A fitted model's guesses for known or invented materials.

Calculations on SmTaO4 (C2/c) with ML-r²SCAN yield a hole mass of 2.14 m_e.
With ML-r²SCAN, we obtain for orthorhombic AlCr$_{5}$Pt$_{6}$ (Cmmm) a plasma frequency of 3.05 eV.